Surrogate-model predictions

## monoclinic HfO2 (P21/c), Sr on the Hf sublattice directly beside Al on the Hf sublattice
estimated HSE06 results
Fermi-level-dependent binding energy at the conduction band's bottom: 0.22 eV

## monoclinic ZrO2 (P21/c), first-neighbour pair formed by a single In atom replacing Zr and the K-on-Zr substitution
surrogate HSE06 results
defect-pair binding energy for In_Zr(-1) + K_Zr(-3) → In_Zr–K_Zr(-4): -0.31 eV

## 4H-SiC, complex of Be on the C site and P substituting for C
estimated HSE06 results
neutral binding energy: 2.99 eV

## bulk hexagonal BN, Mn at an interstitial site and Na at a site normally held by B side by side
ML-HSE06 results
binding energy (attraction positive) for Na_B(0) + Mn_i(+2) → Na_B–Mn_i(+2): 2.62 eV

## monoclinic Ga2O3, complex of C on the Ga site and interstitial Li
estimated HSE06 results
pair binding energy (C_Ga(+1) + Li_i(+1) + 2 e⁻ → C_Ga–Li_i(0)): 0.92 eV

## wurtzite AlN, single Sc atom replacing Al and Zr substituting for Al on neighbouring sites
ML-predicted HSE06 results
binding energy when E_F lies at the conduction band's bottom: 0.58 eV

## silicon, Pt on Si's site next to interstitial Co
ML-predicted HSE06 results
neutral complex dissociation energy: 1.24 eV

## tetragonal SrTiO3 (I4/mcm), La occupying one Ti site as a nearest neighbour of Cd substituting for Sr
ML-predicted HSE06 results
complex binding energy for total charge -1: 0.17 eV

## HfZrO4 (Pc), single Ca atom replacing Hf and substitutional Ge on the Hf site side by side, an ordered alloy
estimated HSE06 results
association energy for Ca_Hf(0) + Ge_Hf(0) → Ca_Hf–Ge_Hf(0): 0.87 eV

## bulk 2H-WSe2, nearest-neighbour pair of a single O atom replacing Se and the O_i defect
estimated HSE06 results
binding energy in the neutral charge state: 0.52 eV

## bixbyite In2O3, As at an O site next to a missing In atom
ML-HSE06 results
equilibrium binding energy at the conduction band's bottom: 3.09 eV

## corundum (Al2O3), La_Al-K_i pair
surrogate HSE06 results
defect-pair binding energy for La_Al(+1) + K_i(+1) → La_Al–K_i(+2): 0.05 eV